Surrogate-model predictions

Q: What does surrogate r2SCAN+rVV10 give for the Cu3Au (110) [Pm-3m]/MoP (10-11) [P-6m2] interface?
A: The work of separation is 3.05 J/m².

Q: What does surrogate r2SCAN+rVV10 give for the CoSi2 (110) [Fm-3m]/ThN (100) [Fm-3m] interface?
A: The work of separation is 2.62 J/m².

Q: What does surrogate r2SCAN+rVV10 give for the W5Si3 (101) [I4/mcm]/LaRh2 (111) [Fd-3m] interface?
A: The work of separation is 3.46 J/m².

Q: What does surrogate r2SCAN+rVV10 give for Cu (001)/TiO2-terminated SrTiO3 (001) (remark: this method failed a lab check: a work of adhesion's change between two substrates)?
A: The work of separation is 1.23 J/m².

Q: What does surrogate r2SCAN+rVV10 give for the Rb2O (100) [Fm-3m]/NaErS2 (0001) [R-3m] interface?
A: The work of separation is 0.89 J/m².

Q: What does surrogate r2SCAN+rVV10 give for I-42m Cu2CdGeTe4(001) on Fm-3m NaCl(100)?
A: The work of separation is 0.23 J/m².

Task: estimate the surrogate r2SCAN+rVV10 result for Pnma Ir3Si4(100) on Pnma GeSe(100) (remark: this method failed a lab check: work of separation).
Answer: work of separation 1.12 J/m²

Task: estimate the surrogate r2SCAN+rVV10 result for the Ta2Se (001) [P4/nmm]/HfZrO4 (110) [P-1] [baddeleyite (110)] interface (remark: this method failed a lab check: work of separation).
Answer: work of separation 0.48 J/m²

Q: What does surrogate r2SCAN+rVV10 give for the NdPt2 (110) [Fd-3m]/BaB2Se6 (001) [Cmce] interface (remark: this method failed a lab check: work of separation)?
A: The work of separation is 1.53 J/m².

Q: What does surrogate r2SCAN+rVV10 give for the TaB (001) [Cmcm]/Ta4N5 (100) [I4/m] interface?
A: The work of separation is 3.74 J/m².

Q: What does surrogate r2SCAN+rVV10 give for the NdGa2 (0001) [P6/mmm]/LiGa (100) [Fd-3m] interface?
A: The work of separation is 1.91 J/m².

Q: What does surrogate r2SCAN+rVV10 give for the Sb2Se3 (100) [Pnma]/PbZrO3 (100) [Pbam] interface?
A: The work of separation is 0.45 J/m².

Task: estimate the surrogate r2SCAN+rVV10 result for the Cu3Al (100) [Pmmn]/W5Si3 (110) [I4/mcm] interface.
Answer: work of separation 3.6 J/m²

Q: What does surrogate r2SCAN+rVV10 give for the Ni2Si (001) [Pnma]/TiO2 (101) [I41/amd] interface (remark: this method failed a lab check: work of separation)?
A: The work of separation is 1.65 J/m².

Q: What does surrogate r2SCAN+rVV10 give for the Hf3Ge2 (100) [P4/mbm]/BaS (100) [Fm-3m] interface (remark: this method failed a lab check: work of separation)?
A: The work of separation is 1.1 J/m².

Q: What does surrogate r2SCAN+rVV10 give for the Li (100) [Im-3m]/TaC (100) [Fm-3m] interface?
A: The work of separation is 1.64 J/m².

Q: What does surrogate r2SCAN+rVV10 give for the Ta2Ni (101) [I4/mcm]/TiAl3 (101) [I4/mmm] interface?
A: The work of separation is 4.85 J/m².

Q: What does surrogate r2SCAN+rVV10 give for the YRh2 (100) [Fd-3m]/Cu3VSe4 (100) [P-43m] interface (remark: this method failed a lab check: work of separation)?
A: The work of separation is 1.9 J/m².

Q: What does surrogate r2SCAN+rVV10 give for the Zr5Al3C (0001) [P63/mcm]/YGa2 (0001) [P6/mmm] interface?
A: The work of separation is 2.73 J/m².

Task: estimate the surrogate r2SCAN+rVV10 result for the YB2 (10-11) [P6/mmm]/Ti5Se4 (100) [I4/m] interface.
Answer: work of separation 1.12 J/m²

Q: What does surrogate r2SCAN+rVV10 give for the Mo2GaC (0001) [P63/mmc]/PtIn2 (111) [Fm-3m] interface?
A: The work of separation is 2.99 J/m².

Task: estimate the surrogate r2SCAN+rVV10 result for the TiAl3 (112) [I4/mmm]/Ta5Ge3 (101) [I4/mcm] interface.
Answer: work of separation 3.35 J/m²

Q: What does surrogate r2SCAN+rVV10 give for the Ca (111) [Fm-3m]/SnSe2 (0001) [P-3m1] interface (remark: this method failed a lab check: work of separation)?
A: The work of separation is 2.88 J/m².

Q: What does surrogate r2SCAN+rVV10 give for Fm-3m ScS(100) on P-62m TaN(10-11)?
A: The work of separation is 1.9 J/m².